Every entry in this file is a machine-learned estimate of what the listed functional would return, not a calculated or measured result. Some random noise has been added.

Here the minimum segregation energy (interface minus semiconductor interior, at the most favourable site) for the Nb$_3$In/Si(111) interface with P occupying one Si site (remark: an idealized interface) is given by ML-predicted r2SCAN as about -0.47 eV.
The entry for an interface between Zr (hcp) and Ge(001) containing As on a host lattice site (remark: an idealized interface) records the ML-predicted r2SCAN segregation energy (negative when the best interface site is more stable than a site inside the semiconductor) as -1.6 eV.
Using ML-predicted r2SCAN, we find that the best-site segregation energy (interface minus semiconductor interior) for substitutional Mg on the Si site where W meets Si(110) (remark: an idealized interface) is -2.4 eV.
According to ML-predicted r2SCAN, the interface segregation energy (referenced to the dopant inside the semiconductor, negative if the best interface site attracts it) for an interstitial Na atom in the interfacial region of V (bcc)/SiGe(110) (remark: an idealized interface) equals -1.03 eV.
With ML-predicted r2SCAN, the dopant segregation energy (best interface site relative to the semiconductor interior, negative if the interface is preferred) for one Ge atom in place of a host Si atom at the plane of contact between Re and Si(111) (remark: an idealized interface) is about 0.1 eV.
ML-predicted r2SCAN best-site segregation energy for TiIr (relaxed from COD 1523519) on Si(110) with P on a host lattice site at the interface (remark: an idealized interface): about -0.6 eV.
The ML-predicted r2SCAN number for the segregation energy (minimum dopant energy over interface sites minus its energy within the semiconductor) of the Sb/SiGe(110) heterointerface hosting substitutional N (remark: an idealized interface) is -1.22 eV.
In this work, the bulk-to-interface segregation energy for one Ni atom in an interstitial position at the interface of Si(001) with an overlayer of a-Nb$_2$O$_5$ (remark: an idealized interface; a learned potential made the glass) at the ML-predicted r2SCAN level is about -1.1 eV.
ML-predicted r2SCAN predicts the interfacial segregation energy for S substituting for Ge at an interface site in the Ta/Ge(110) stack (remark: an idealized interface) to be about -3.27 eV.
The value we adopt for the ML-predicted r2SCAN segregation energy (dopant energy at the best interface site minus that inside the semiconductor) of Ni at an interstitial site at the Si(110) face beneath a layer of ZrSi$_2$ (remark: an idealized interface) is about -1.9 eV.
Next is a single S interstitial at the Si(111) face beneath a layer of HfH$_2$ (remark: an idealized interface), where ML-predicted r2SCAN puts the dopant segregation energy at -3.1 eV.
[ML-predicted r2SCAN] The segregation energy per atom (most stable interface position minus a position inside the semiconductor) for an interstitial Ti atom at the interface between Nb and Si(110) (remark: an idealized interface) is -2.4 eV.
Next is interstitial Hf at the buried interface of Pb-covered Si(111) (remark: an idealized interface), where ML-predicted r2SCAN puts the bulk-to-interface segregation energy at -2.1 eV.
Density functional theory with ML-predicted r2SCAN puts the minimum segregation energy (interface minus semiconductor interior, at the most favourable site) for an interface between NbCrN and Si(001) containing substitutional C (remark: an idealized interface) at about -0.5 eV.
